# Surrogate-model predictions for possibly hypothetical materials (not first-principles results)

| Crystal | Space group | System | Method | Result |
|---|---|---|---|---|
| BaAu₂InGe | No. 129 | (201) facet | ML-BEEF-vdW, on RPBE's structures | energy of adsorption Ead of hydrogen at the BEEF-vdW level -0.02 eV |
| ZrNbSi₂ | No. 31 | (120) facet | ML-RPBE | E_ads(N) from RPBE -0.88 eV |
| GdGaSi | No. 194 | (10-12) facet | ML-RPBE | E_ads(S) from RPBE -1.80 eV |
| Cu15Pt5O8 | C2/c | (22-1) surface | ML-r2SCAN | energy of hydrogen adsorption with the regularized-restored SCAN (r²SCAN) functional -0.86 eV |
| Zr₆Ge₂O | No. 128 | (001) facet | ML-r2SCAN | r²SCAN adsorption energy of CH₃ -0.29 eV |
| Fe₇AlN₂ | No. 225 | (111) facet | ML-RPBE | HCOO adsorption energy (RPBE) -1.50 eV |
| LaB | No. 225 | (331) facet | ML-RPBE | E_ads(Cl) from RPBE -2.71 eV |
| InGa2Te3 | C2/m | (111) surface | an ML model of the study of adsorption in HSE06+D4 (starting from r2SCAN's structures) | H* adsorption energy ΔE_ads (hybrid DFT, HSE06+D4) 0.83 eV |
| OsTc₃N₂ | No. 194 | (11-21) facet | ML-RPBE | E_ads(H) from RPBE -0.63 eV |
| Rb₃SiGe₂B₃O₁₂ | No. 146 | (02-21) facet | ML-RPBE | E_ads(H) from RPBE -0.15 eV |
| double perovskite Ca₂FeTaO₆ | - | (11-1) facet | ML-RPBE | E_ads(N) from RPBE 2.14 eV |
| Ni₂RhSe₄ | No. 2 | (1-11) facet | an ML model of the study of adsorption in HSE06+D4 (starting from r2SCAN's structures) | H* adsorption energy ΔE_ads (hybrid DFT, HSE06+D4) -0.25 eV |
| Rh₂TiIn | No. 225 | (100) facet | ML-RPBE | CO adsorption energy (RPBE) -1.35 eV |
| Ni₅O₈ | No. 216 | (100) facet | ML-RPBE | CH₃ adsorption energy (RPBE) 0.21 eV |
| Y₆P₂TeSe₃ | No. 12 | (100) facet | ML-r2SCAN | energy of hydrogen adsorption with the regularized-restored SCAN (r²SCAN) functional -0.09 eV |
| WSn₂ | No. 139 | (001) facet | ML-r2SCAN | r²SCAN adsorption energy of OOH 3.50 eV |
| Fe₃N₃H₂ | No. 8 | (021) facet | ML-RPBE | E_ads(N) from RPBE 0.92 eV |
| Ta₈AlB₈Rh₃ | No. 107 | (101) facet | an ML model of the study of adsorption in HSE06 (starting from r2SCAN's structures) | adsorption energy E_ads of CO calculated with the HSE06 hybrid functional -2.28 eV |
| Na₂Nb₂Se₃S | No. 156 | (10-13) facet | an ML model of the study of adsorption in HSE06+D4 (starting from r2SCAN's structures) | HSE06-D4 adsorption energy of CO -1.71 eV |
| Lu₃Pd | No. 194 | (10-10) facet | an ML model of the study of adsorption in HSE06+D4 (starting from r2SCAN's structures) | O* adsorption energy ΔE_ads (hybrid DFT, HSE06+D4) -3.87 eV |
| Y₂GaN | No. 1 | (001) facet | ML-RPBE | E_ads(H) from RPBE -0.59 eV |
| HfCu₂Zn₃ | No. 191 | (10-13) facet | ML-RPBE | E_ads(H) from RPBE -0.56 eV |
| Zn₃ReSn₈ | No. 65 | (010) facet | ML-r2SCAN | r²SCAN adsorption energy of HCOO -1.28 eV |
| Sr₇TbTe₂₁S | No. 63 | (312) facet | ML-BEEF-vdW, on RPBE's structures | BEEF-vdW-computed energy of adsorption for CO -0.20 eV |